- tetragonal YSc2Si2 (P4/mbm, no. 127): ML-r2SCAN reflectance at 633 nm 47.7 %